* Mo3Sn/amorphous HfSiO4 interface: ML-r2SCAN (remark: a learned potential made the glass; this method failed a lab check) WF_eff 4.37 eV
* CrSr/amorphous Al2O3 interface: ML-r2SCAN (remark: a learned potential made the glass; this method failed a lab check) WF_eff 3.31 eV
* largely disordered Ba3Ru on amorphous Al2O3: ML-r2SCAN (remark: a learned potential made the glass; this method failed a lab check) WF_eff 3.10 eV
* largely disordered TaMo on amorphous ZrO2: ML-r2SCAN (remark: a learned potential made the glass; this method failed a lab check) WF_eff 3.82 eV
* largely disordered Zr3Ni/amorphous HfO2 interface: ML-r2SCAN (remark: a learned potential made the glass; this method failed a lab check) WF_eff 3.56 eV
* AgRe/amorphous Al2O3 interface: ML-r2SCAN (remark: a learned potential made the glass; this method failed a lab check) WF_eff 4.04 eV
* Cu3Pd on amorphous Al2O3 with 2 O/nm² between them: ML-r2SCAN (remark: a learned potential made the glass; this method failed a lab check) WF_eff 5.21 eV
* Ir3Ba on amorphous HfSiO4: ML-r2SCAN (remark: a learned potential made the glass; this method failed a lab check) WF_eff 3.74 eV
* Al3Os on amorphous SiO2: ML-r2SCAN (remark: a learned potential made the glass; this method failed a lab check) WF_eff 3.90 eV
* Hf3Ga on amorphous Al2O3 with 4.5 O/nm² between them: ML-r2SCAN (remark: a learned potential made the glass; this method failed a lab check) WF_eff 3.73 eV
* Sn3Be/amorphous ZrO2 interface: ML-r2SCAN (remark: a learned potential made the glass; this method failed a lab check) WF_eff 3.93 eV
* Re3Pd on amorphous ZrO2: ML-r2SCAN (remark: a learned potential made the glass; this method failed a lab check) WF_eff 4.37 eV
* crystalline Zn3Ir/amorphous HfSiO4 interface: ML-r2SCAN (remark: a learned potential made the glass; this method failed a lab check) WF_eff 4.41 eV
* crystalline TaC/amorphous HfO2 interface, with 4.5 O/nm² at the interface: ML-r2SCAN (remark: a learned potential made the glass; this method failed a lab check) WF_eff 5.41 eV
* WV on amorphous HfO2: ML-r2SCAN (remark: a learned potential made the glass; this method failed a lab check) WF_eff 3.81 eV
* crystalline Ru3Zr/amorphous HfO2 interface: ML-r2SCAN (remark: a learned potential made the glass; this method failed a lab check) WF_eff 4.12 eV
* Ru3Nb/amorphous ZrO2 interface: ML-r2SCAN (remark: a learned potential made the glass; this method failed a lab check) WF_eff 4.29 eV
* crystalline MoTa on amorphous ZrO2 with 4.5 O/nm² between them: ML-r2SCAN (remark: a learned potential made the glass; this method failed a lab check) WF_eff 3.98 eV
* Au3Mn on amorphous HfO2 with 4.5 O/nm² between them: ML-r2SCAN (remark: a learned potential made the glass; this method failed a lab check) WF_eff 5.68 eV
* crystalline NbTaC2/amorphous HfO2 interface: ML-r2SCAN (remark: a learned potential made the glass; this method failed a lab check) WF_eff 4.00 eV
* GaW/amorphous HfSiO4 interface, with 2 O/nm² at the interface: ML-r2SCAN (remark: a learned potential made the glass; this method failed a lab check) WF_eff 4.66 eV
* MgMo/amorphous ZrO2 interface: ML-r2SCAN (remark: a learned potential made the glass; this method failed a lab check) WF_eff 3.56 eV
* MoNi/amorphous HfO2 interface: ML-r2SCAN (remark: a learned potential made the glass; this method failed a lab check) WF_eff 4.14 eV
* Hf3Re/amorphous HfO2 interface: ML-r2SCAN (remark: a learned potential made the glass; this method failed a lab check) WF_eff 3.47 eV